Estimates from a network trained on simulations for known or invented materials.

the (011̄3) trigonal LiMn₂HgSiBi surface (P3m1) was studied in ML-r2SCAN, where its surface energy equals 0.53 J m-2.
Within ML-r2SCAN, the (0001) hexagonal AuGaMn surface (P6̄m2) is found to have a surface energy of 0.97 J m-2.